Machine-learning estimates for possibly hypothetical materials

ML-r²SCAN run on molybdenum (Mo) (Im-3m), isolated Pt impurity finished: heat of solution from its element = 0.33 eV